Se8Te9 (R-3m), selenium–tellurium anti-site defect pair, charge: 0
functional: ML-r²SCAN+rVV10
formation energy of a pair of neighbouring anti-site defects: -0.02 eV